Machine-learning estimates, not calculations

Formula, Method, Work of interfacial separation [J/m2]
LaGa2(10-12)/NdZn(110) stack, estimated r²SCAN+rVV10, 1.97
Rb2HgO2(001)/tetragonal BaTiO3(100) stack, estimated r²SCAN+rVV10, 1.6